Please note that all values here are machine-learned estimates of the indicated method's results, not actual calculations or measurements. Some random noise has been added.

The value we adopt for the estimated HSE pair binding energy for neutral defects (positive means attraction) of a defect pair of Au in an interstitial position and Cd substituting for Be in wurtzite beryllium oxide (#186) is 0.7 eV.
Result for Bi on C's site next to interstitial Cl in 4H-SiC (P63mc), estimated HSE level, E_bind (neutral pair from neutral constituents, energy cost of separating the pair): about 2.7 eV.
Density functional theory with estimated HSE puts the association energy (> 0 is attractive) for neutral pair from neutral constituents for a vacancy of Ga next to interstitial Ni in zinc-blende GaP (F-43m) at 4.3 eV.
Note that the estimated HSE pairing energy (energy cost of separating the pair) for neutral pair from neutral constituents for As on O's site next to interstitial Ag in α-quartz SiO2 (P3221) is about 4.63 eV.
We consider a defect pair of a carbon atom occupying an aluminum lattice site and a molybdenum atom occupying an aluminum lattice site in B3 AlAs, for which the estimated HSE pairing energy (neutral pair from neutral constituents, energy released on pairing) is 0.5 eV.
The estimated HSE number for the binding energy of the complex (neutral defects, isolated defects minus complex) of a Na–Na defect pair (Na_i–Na_i) in zinc blende ZnS (F-43m, No. 216) is about 0.9 eV.
The predicted binding energy E_b (neutral defects, positive if bound) for a defect pair of a substitutional beryllium impurity at the tungsten site and a substitutional bromine impurity at the selenium site in 2H-WSe2, using estimated HSE, is 2.2 eV.
